# Machine-learning estimates for materials that may not exist (not calculations)

- monolayer SnSe2 on Rh(100): ML-r2SCAN+rVV10 with HSE06 band edges (remark: this method failed a lab check) electron barrier 0.26 eV
- monolayer ZrS3 on PdBi2: ML-r2SCAN+rVV10 with HSE06 band edges (remark: this method failed a lab check) electron barrier 0.06 eV
- SnO monolayer in contact with TaS2: ML-r2SCAN+rVV10 with HSE06 band edges (remark: this method failed a lab check) electron barrier 3.28 eV
- WSSe monolayer (Se side down) in contact with Sb(01-12): ML-r2SCAN+rVV10 with HSE06 band edges (remark: this method failed a lab check) electron barrier 0.94 eV
- monolayer PtSe2 on Rh(110): ML-r2SCAN+rVV10 with HSE06 band edges (remark: this method failed a lab check) electron barrier 1.09 eV
- Sb2Te3 monolayer in contact with Zn(0001): ML-r2SCAN+rVV10 with HSE06 band edges (remark: this method failed a lab check) electron barrier -0.18 eV
- monolayer WSi2N4 on TiTe2: ML-r2SCAN+rVV10 with HSE06 band edges (remark: this method failed a lab check) electron barrier 2.00 eV
- phosphorene monolayer in contact with Ti2CCl2: ML-r2SCAN+rVV10 with HSE06 band edges (remark: this method failed a lab check) electron barrier 0.81 eV
- TiS3 monolayer in contact with Cr(110): ML-r2SCAN+rVV10 with HSE06 band edges (remark: this method failed a lab check) electron barrier -0.05 eV
- monolayer WSi2N4 on Zn(0001): ML-r2SCAN+rVV10 with HSE06 band edges (remark: this method failed a lab check) electron barrier 0.96 eV
- h-BN monolayer in contact with Bi(0001): ML-r2SCAN+rVV10 with HSE06 band edges (remark: this method failed a lab check) electron barrier 2.83 eV
- WS2 monolayer in contact with RhTe2: ML-r2SCAN+rVV10 with HSE06 band edges (remark: this method failed a lab check) electron barrier 1.12 eV
- WSi2N4 monolayer in contact with Sb(0001): ML-r2SCAN+rVV10 with HSE06 band edges (remark: this method failed a lab check) electron barrier 1.22 eV
- SnSe2 monolayer in contact with Nb(110): ML-r2SCAN+rVV10 with HSE06 band edges (remark: this method failed a lab check) electron barrier 0.59 eV
- ZrS3 monolayer in contact with Au(110): ML-r2SCAN+rVV10 with HSE06 band edges (remark: this method failed a lab check) electron barrier 0.11 eV
- ZrNCl monolayer in contact with graphite: ML-r2SCAN+rVV10 with HSE06 band edges (remark: this method failed a lab check) electron barrier 0.24 eV
- MoTe2 monolayer in contact with AuAl2(111): ML-r2SCAN+rVV10 with HSE06 band edges (remark: this method failed a lab check) electron barrier 0.54 eV
- SnSe monolayer in contact with Pd(100): ML-r2SCAN+rVV10 with HSE06 band edges (remark: this method failed a lab check) electron barrier 0.62 eV
- monolayer ZrNCl on Co(10-10): ML-r2SCAN+rVV10 with HSE06 band edges (remark: this method failed a lab check) electron barrier 0.12 eV
- α-In2Se3 monolayer (tetrahedral In down) in contact with TaSe2: ML-r2SCAN+rVV10 with HSE06 band edges (remark: this method failed a lab check) electron barrier 1.29 eV
- monolayer antimonene on Ti(11-20): ML-r2SCAN+rVV10 with HSE06 band edges (remark: this method failed a lab check) electron barrier 1.27 eV
- monolayer WSSe (S side down) on Hf(0001): ML-r2SCAN+rVV10 with HSE06 band edges (remark: this method failed a lab check) electron barrier 0.76 eV
- α-In2Se3 monolayer (octahedral In down) in contact with NbC(100): ML-r2SCAN+rVV10 with HSE06 band edges (remark: this method failed a lab check) electron barrier -0.53 eV
- monolayer HfSe2 on Pt3Sn(111): ML-r2SCAN+rVV10 with HSE06 band edges (remark: this method failed a lab check) electron barrier 0.32 eV
- monolayer SnSe on Sn(101): ML-r2SCAN+rVV10 with HSE06 band edges (remark: this method failed a lab check) electron barrier 0.74 eV
- SnSe monolayer in contact with Ir(100): ML-r2SCAN+rVV10 with HSE06 band edges (remark: this method failed a lab check) electron barrier 0.59 eV
- SnS2 monolayer in contact with Cu(100): ML-r2SCAN+rVV10 with HSE06 band edges (remark: this method failed a lab check) electron barrier 0.47 eV
- phosphorene monolayer in contact with Os(0001): ML-r2SCAN+rVV10 with HSE06 band edges (remark: this method failed a lab check) electron barrier 0.45 eV
- monolayer PdS2 on Sb(01-12): ML-r2SCAN+rVV10 with HSE06 band edges (remark: this method failed a lab check) electron barrier 0.48 eV
- HfS2 monolayer in contact with Ru(0001): ML-r2SCAN+rVV10 with HSE06 band edges (remark: this method failed a lab check) electron barrier 0.41 eV
- Sb2Te3 monolayer in contact with Ti(0001): ML-r2SCAN+rVV10 with HSE06 band edges (remark: this method failed a lab check) electron barrier -0.16 eV
- antimonene monolayer in contact with NiSi2(110): ML-r2SCAN+rVV10 with HSE06 band edges (remark: this method failed a lab check) electron barrier 0.77 eV